Surrogate-model predictions

surrogate r²SCAN+rVV10 run on P4/mmm FePt(101) on Pm-3n V3Si(110) finished: interface separation energy = 4.4 J m-2
surrogate r²SCAN+rVV10 run on Cmcm NiB(111) on Pnma GeS(100) (remark: this method failed a lab check: work of separation) finished: interface separation energy = 0.7 J m-2
surrogate r²SCAN+rVV10 run on GaAs(110) [F-43m]/SrZrO3(010) [Pnma] finished: interface separation energy = 0.9 J m-2
surrogate r²SCAN+rVV10 run on R-3c NdAlO3(11-20) on F-43m GaN(110) finished: interface separation energy = 2.1 J m-2